Values estimated by a neural network for materials that may not exist (not first-principles results)

the lanthanum gallium selenide La10Ga3Se3 (P-62m) was studied in ML-DFT (r2SCAN), where its CIE 1976 lightness equals 78.